Machine-learning estimates, not calculations

Within surrogate r²SCAN+rVV10, Im-3m Ir3Ge7(110) on I-42d ZnSnAs2(110) (remark: this method failed a lab check: work of separation) is found to have an ideal work of separation (W_sep) of 1.8 J m-2.
P63/mmc Cd(0001) on P63/mmc AgAlO2(11-20) was studied in surrogate r²SCAN+rVV10 (remark: this method failed a lab check: work of separation), where its ideal work of separation (W_sep) equals 0.8 J m-2.
Within surrogate r²SCAN+rVV10, P63/mmc Nd(0001) on Fm-3m HoTe(100) is found to have an ideal work of separation (W_sep) of 1.4 J m-2.
Within surrogate r²SCAN+rVV10, Fddd Sc2S3(001) on P4/nmm LaCuOSe(101) is found to have an ideal work of separation (W_sep) of 0.9 J m-2.
R-3m Ba2NF(0001) on F-43m InP(111)B was studied in surrogate r²SCAN+rVV10, where its ideal work of separation (W_sep) equals 0.7 J m-2.
Within surrogate r²SCAN+rVV10, P63/mmc C(0001) on F-43m GaSb(111)A (remark: this method failed a lab check: work of separation) is found to have an ideal work of separation (W_sep) of 0.3 J m-2.
Within surrogate r²SCAN+rVV10, Pm-3m TiIr3(100) on Fm-3m La(100) is found to have an ideal work of separation (W_sep) of 4.2 J m-2.
Pm-3m CoAl(110) on R-3m KTbS2(10-14) was studied in surrogate r²SCAN+rVV10 (remark: this method failed a lab check: work of separation), where its ideal work of separation (W_sep) equals 1.3 J m-2.
Within surrogate r²SCAN+rVV10, Im-3m Ra(100) on P-6m2 TaN(10-10) is found to have an ideal work of separation (W_sep) of 1.4 J m-2.
R-3m RbHoS2(10-14) on F-43m NbFeSb(110) was studied in surrogate r²SCAN+rVV10, where its ideal work of separation (W_sep) equals 1.1 J m-2.
P63/mcm Nb5N6(10-12) on I4/mmm KAgO(110) was studied in surrogate r²SCAN+rVV10 (remark: this method failed a lab check: work of separation), where its ideal work of separation (W_sep) equals 1.4 J m-2.
Within surrogate r²SCAN+rVV10, P6/mmm NbB2(0001) on Pnma BaCl2(001) (remark: this method failed a lab check: work of separation) is found to have an ideal work of separation (W_sep) of 0.7 J m-2.
Within surrogate r²SCAN+rVV10, Immm Nb3B4(001) on R-3m SrCN2(01-12) (remark: this method failed a lab check: work of separation) is found to have an ideal work of separation (W_sep) of 1.3 J m-2.
Within surrogate r²SCAN+rVV10, P63/mcm Ti5Si3(0001) on P63mc ZnS(0001)A (remark: this method failed a lab check: work of separation) is found to have an ideal work of separation (W_sep) of 2.5 J m-2.
Within surrogate r²SCAN+rVV10, Fm-3m Th(100) on C2/c LaNbO4(010) (remark: this method failed a lab check: work of separation) is found to have an ideal work of separation (W_sep) of 1.3 J m-2.
Within surrogate r²SCAN+rVV10, Fddd Sc2S3(001) on F-43m CuI(110) is found to have an ideal work of separation (W_sep) of 0.5 J m-2.
Within surrogate r²SCAN+rVV10, P63/mmc Be(0001) on P4mm BaTiO3(100) (remark: this method failed a lab check: work of separation) is found to have an ideal work of separation (W_sep) of 1.4 J m-2.
Fm-3m NdS(100) on Fm-3m ZrB12(100) was studied in surrogate r²SCAN+rVV10, where its ideal work of separation (W_sep) equals 2.1 J m-2.
Cmcm CaAg(111) on P4/mmm PdHg(101) was studied in surrogate r²SCAN+rVV10, where its ideal work of separation (W_sep) equals 1.9 J m-2.
the interface between Pb(001) and MoN-terminated MoN(11−20) was studied in surrogate r²SCAN+rVV10 (remark: this method has passed no lab check, and failed one on pairs that react), where its separation work equals 1.4 J m-2.
Within surrogate r²SCAN+rVV10, P63/mmc Ru(10-11) on P21/m TiS3(001) (remark: this method failed a lab check: work of separation) is found to have an ideal work of separation (W_sep) of 2.5 J m-2.
Within surrogate r²SCAN+rVV10, F-43m HoNiSb(110) on Fd-3m Ca2Nb2O7(110) is found to have an ideal work of separation (W_sep) of 1 J m-2.
P63/mmc Li3As(0001) on I4/mmm Bi2O2Se(101) was studied in surrogate r²SCAN+rVV10, where its ideal work of separation (W_sep) equals 1.1 J m-2.
Fd-3m LuIr2(100) on Fd-3m La2Sn2O7(100) was studied in surrogate r²SCAN+rVV10 (remark: this method failed a lab check: work of separation), where its ideal work of separation (W_sep) equals 4.2 J m-2.